Estimates for ideal, clean interfaces

ML-predicted r2SCAN+rVV10 predicts that the BaAg5(10-10)/RuAl(100) interface has a work of separation W_sep of 2.87 J m⁻².
ML-predicted r2SCAN+rVV10 predicts that I4/m Ba2CaWO6(101) on P63/mmc BN(0001) has a work of separation W_sep of 0.39 J m⁻².
ML-predicted r2SCAN+rVV10 gives the Mo3Al2C(110)/KTaO3(110) interface (remark: this method failed a lab check: work of separation) a work of separation W_sep of 1.82 J m⁻².
ML-predicted r2SCAN+rVV10 gives the Li2Te(110)/Bi2In4S9(001) interface a work of separation W_sep of 0.54 J m⁻².
ML-predicted r2SCAN+rVV10 predicts that P63/mmc La(0001) on P42/mnm ZnF2(100) (remark: this method failed a lab check: work of separation) has a work of separation W_sep of 2.9 J m⁻².
ML-predicted r2SCAN+rVV10 gives the CuAl2(211)/PbSe(100) interface (remark: this method failed a lab check: work of separation) a work of separation W_sep of 0.94 J m⁻².
ML-predicted r2SCAN+rVV10 predicts that the LuNiSb(110)/Cu3VS4(110) interface has a work of separation W_sep of 1.6 J m⁻².
ML-predicted r2SCAN+rVV10 predicts that the PtCoO2(0001)/CdP2(110) interface (remark: this method failed a lab check: work of separation) has a work of separation W_sep of 3.6 J m⁻².
ML-predicted r2SCAN+rVV10 predicts that the Ti(10-10)/HfN(100) interface has a work of separation W_sep of 3.62 J m⁻².
ML-predicted r2SCAN+rVV10 predicts that I4/mmm TaNi2(112) on Immm Na2PtO2(001) (remark: this method failed a lab check: work of separation) has a work of separation W_sep of 2.31 J m⁻².
ML-predicted r2SCAN+rVV10 predicts that P63/mmc Tm(10-10) on Fm-3m Co2FeAl(110) has a work of separation W_sep of 3.42 J m⁻².
ML-predicted r2SCAN+rVV10 gives the YB2(10-11)/PtGe2(110) interface a work of separation W_sep of 2.36 J m⁻².
ML-predicted r2SCAN+rVV10 gives the Cu2HgSiSe4(010)/Ag3PSe4(010) interface a work of separation W_sep of 0.48 J m⁻².
ML-predicted r2SCAN+rVV10 predicts that Pmmn RuB2(110) on Pnma Cr3C(011) has a work of separation W_sep of 5.07 J m⁻².
ML-predicted r2SCAN+rVV10 gives Fm-3m Co(111) on I4/mmm Rb2CaH4(001) (remark: this method failed a lab check: work of separation) a work of separation W_sep of 0.78 J m⁻².
ML-predicted r2SCAN+rVV10 gives Fm-3m LaS(100) on Fm-3m KI(110) (remark: this method failed a lab check: work of separation) a work of separation W_sep of 0.39 J m⁻².